Estimates from a network trained on simulations

| Crystal | Symmetry | Theory | Bulk modulus [GPa] |
|---|---|---|---|
| tetragonal Ta3AgSi | P4/nmm, no. 129 | ML-r²SCAN | 189 |
| AlNbMoO7 | P21212 | ML-r²SCAN | 118 |
| monoclinic Sr2Pt2Au | C2/c, no. 15 | ML-r²SCAN | 78 |
| tetragonal Ca2GdMo2O8(AsO4) | I41/a, no. 88 | ML-r2SCAN+rVV10 | 112 |